Estimates, from a fitted model

Columns: ML-estimated average atomic volume [Å³/atom]; ML-estimated Young modulus [GPa]; ML-estimated heat conductivity [W/(cm K)]; ML-estimated modulus of compression [gigapascals]
NaH$_6$BrO$_7$ is 10.4 26.8 0.0113 21.4
K$_2$ZnAlF$_7$ is 13.4 80 0.0252 61
Y$_{10}$Ga$_3$Pd (P6$_3$/mmc, no. 194) is 27 79 0.0112 56
Al$_2$Ni is 14.6 145 0.91 122
Mg0.75Zn0.25GaAlSe4 is 25 56 0.0180 44.5
CsSiF$_5$ is 17.3 22.5 0.0110 15.5
YSnGe is 23 108 0.199 71
P$_{0.1}$FeAs$_{0.9}$ is 13.6 213 0.0351 127
GeH$_5$C$_3$I$_3$N$_2$ is 19.2 13.3 0.0184 9.1
Pb3AlF9(Br2O) is 16.8 44.5 0.0061 41.6
ReSn₂B₂ is 14.8 212 0.181 151
CuC$_6$N$_{4.92}$O$_{0.08}$H$_4$ is 11.4 20.4 0.0299 15.0
CeNiSi is 19.3 105 0.0439 91
Ca$_3$Ge$_6$O$_{12}$N$_2$ (P$\bar{3}$, no. 147) is 12.8 108 0.0291 93
Se$_{0.1}$S$_{0.9}$ is 26 16.7 0.0169 10.0
SrLi$_2$MnV$_2$O$_8$ (P$\bar{3}$, no. 147) is 12.2 95 0.0202 77
Na$_6$TaP$_3$O is 22 43.8 0.0140 32.6
N$_{17}$NiO$_{16}$V$_5$ is 14.6 34.4 0.0239 21.2
Ho$_2$Li$_2$N$_2$O$_7$ is 11.9 83 0.0198 71
KRe$_3$S$_4$Br$_{1.6}$F$_{0.4}$ is 24 30.5 0.0145 20.9
BaSn$_2$Pd$_2$ is 24 64 0.141 65
Ag$_2$H$_3$C$_4$SN$_2$F (P$\bar{1}$, no. 2) is 12.8 19.8 0.0098 19.0
Mn$_4$Si$_3$PHO$_{13}$ is 11.4 118 0.0212 107
Rb$_2$TbH$_6$ is 17.5 32.8 0.0228 19.1
C$_7$OF$_5$ is 11.9 13.1 0.0249 11.7
NdZnPt is 21 79 0.165 98
SbRu$_2$ is 16.1 188 0.088 195
TlSbH$_{10}$O$_4$S$_2$F$_6$ is 12.1 18.3 0.0069 16.4
Rb$_2$Mg$_2$Mo$_3$S$_{12}$ (P2$_1$3, no. 198) is 26 24.9 0.0141 17.1
Mg$_2$SN$_2$ is 13.6 132 0.069 81
SrZrBi$_2$O$_6$ (R3c, no. 161) is 15.3 95 0.0123 76
LiCa8AsCl12O5 is 21 46.0 0.0123 39.0